Crystal  Symmetry  Functional  Excess of the least direct gap over the band gap by DD-r2SCANH [eV]
barium calcium oxide BaCa2O3  Immm  ML-DD-r2SCANH with spin-orbit coupling  0.13
Sr7Zr7GeSe21S2  C2/c  ML-DD-r2SCANH with spin-orbit coupling  0.01